Calculated results with some random noise added

Compound & Symmetry & System & Theory & Remark & Result \\
\hline
HfO2 & Pca21 & complex of La on the Hf sublattice and substitutional Mg on the Hf site at nearest-neighbour separation & approximate HSE06 & the host may rearrange around La_Hf–Mg_Hf(+1) & position of the +1/0 level above the VBM 0.77 eV \\
wurtzite GaN & - & complex of an extra Ga atom between lattice sites and In on the Ga sublattice at nearest-neighbour separation & approximate HSE06 & the host may rearrange around In_Ga–Ga_i(-1) & transition level above valence band (+1/-1) 2.85 eV \\